Q: What does ML-r²SCAN+rVV10 give for monoclinic C5H4OS3 (P21/c)?
A: The elastic stiffness constant C33 is 21 GPa.